Surrogate-model predictions

According to estimated HSE06, Sc on the Hf sublattice immediately neighbouring As substituting for Hf in monoclinic HfO2 (P21/c) has a binding energy (positive if they attract) (Fermi level at the conduction band's bottom) of -0.44 eV.